| compound | space group | functional | remark | result |
|---|---|---|---|---|
| aluminum silicon scandium calcium oxide glass (Al0.57Si0.19Sc0.15Ca0.09O1.55) | - | ML-r2SCAN with HSE06's shift | a learned potential made the glass; this method failed a lab check | estimated optical gap E_opt from Tauc extrapolation 6.11 eV |
| aluminum hafnium tantalum oxide glass (Al0.57Hf0.39Ta0.04O1.735) | - | ML-r2SCAN | a learned potential made the glass | ε(0) 13.2 |
| tetragonal La2PdZn | I4/mmm, no. 139 | ML-r2SCAN | - | ρ(300 K) 56 micro-ohm cm |
| Al28Si10.7Ti2.5O40N18.8 glass | - | an ML model of a learned potential | - | ρ 2.94 g/cm3 |